Estimated by a model fitted to DFT

surrogate r2SCAN run on SnO2 in P42/mnm, Fe hopping via vacancies, rutile, on Sn's site, paired with a vacancy of Sn, charge -5 finished: hopping barrier for long-range diffusion = 2.13 eV
ML-HSE06 run on monoclinic HfO2 in P21/c, Li occupying one Hf site directly beside the Be_i defect (remark: shallow levels aren't counted) finished: thermodynamic -1/-3 level above the valence band = 5.38 eV
estimated r2SCAN run on BN in P63/mmc, migration of interstitial ruthenium, hexagonal, charge +2 finished: migration barrier = 0.71 eV
ML-estimated r2SCAN run on ZrO2 in P21/c, interstitial As diffusion, monoclinic, charge +3 finished: migration barrier = 3.04 eV
ML-predicted HSE06 run on diamond cubic Si, Mg_Si-Cu_i complex finished: binding energy (positive if they attract) (Mg_Si(-2) + Cu_i(+1) → Mg_Si–Cu_i(-1)) = 1.28 eV
estimated r2SCAN run on 3C-SiC, Nb(i)^+1 finished: migration energy = 1.79 eV
ML-predicted HSE06 run on wurtzite GaN, Ni on the Ga sublattice next to Sc substituting for Ga finished: energy gain upon Ni_Ga(0) + Sc_Ga(0) → Ni_Ga–Sc_Ga(0) = 0.05 eV
ML-estimated HSE06 run on bixbyite In2O3 in Ia-3, complex of Ga replacing an In atom and interstitial C finished: reaction energy gain for Ga_In(0) + C_i(+1) → Ga_In–C_i(+1) = 0.71 eV